Surrogate-model predictions

diamond cubic Si, palladium–manganese defect pair (Pd_Si–Mn_i)
functional: ML-estimated HSE06
binding energy (positive if they attract) (Fermi level at the valence band's top): 0.52 eV

corundum (Al2O3), carbon–potassium defect pair (C_Al–K_Al)
functional: estimated HSE06
remark: shallow levels aren't counted
transition level above valence band (-3/-4): 6.67 eV